Estimates, from a fitted model

For each compound: ML-estimated formation enthalpy [eV/atom]; ML-estimated linear thermal expansion coefficient [10⁻⁶/K]; ML-estimated bulk modulus [GPa]
Ta8Co3O23 | -2.79 6.1 206
monoclinic Cs₃P₁₁ (C2/c) | -0.37 26.7 11.4
FeN₂O₆ | -0.62 20.5 27.1
HoO₂ | -3.39 9.7 178
BaMn12 | 0.00 18.0 85
HfSi3O8 | -3.31 2.9 112
Sr5Ce3O11 | -3.43 10.0 101
H₂OsO₃ | -0.97 11.7 100
CuIr₂O₄ | -0.77 6.3 181
LuMn5 | -0.12 17.6 98
RbGaPbBr₆ | -1.23 31.8 12.7
Eu6RuO12 | -3.01 9.3 157
trigonal Ba₃H₈ (P-31m) | -0.53 16.0 28.4
Y₈In₃Fe | -0.40 12.7 56
AgCr | 0.17 14.1 102
Ni₂C₃ | 0.21 9.7 218
Mg₀.₄Mn₀.₆FeO₂.₆₂ | -2.08 8.4 163
Ca₄Bi₄GeO₁₂ | -2.18 10.7 69
Eu₃Al | -0.27 26.8 20.0
Rb₂NaLaBr₆ | -2.12 33.0 14.8
Cu₆Hg₂₃ | 0.02 28.6 47.2
CeBiS₃ | -1.40 14.2 58
SrBr₂O₆ | -0.82 33.6 31.9
NbSc₂ | -0.05 9.3 78
Nb₁.₀₂Cu₀.₀₅S₂ | -1.19 10.5 60
CRe | -0.01 5.3 417
MgH4Cl2O1.7F0.3 | -1.51 27.5 23.0
Tl2WI6 | -0.42 24.9 15.6
Au₃As₂ | 0.04 15.0 93
ScBr₃ (scandium tribromide) | -1.99 23.6 15.5
Sb0.12Bi0.88SeI | -0.34 22.8 22.3
orthorhombic CuI₂ (cupric iodide) (Pnma) | -0.22 23.5 17.8